These calculated values have been blurred a little, so none is exact

| Formula | Space group | Case | Functional | Remark | Result |
|---|---|---|---|---|---|
| monoclinic HfO2 | - | Sn occupying one Hf site adjacent to the O interstitial | approximate HSE06 | - | location of ε(+1/0) above the valence band edge 0.58 eV |
| wurtzite GaN | P63mc | Mn on Ga's site next to interstitial Ga | approximate HSE06 | Mn_Ga–Ga_i(+1) has rearranged away from the named sites | pair binding energy at total charge +1 3.04 eV |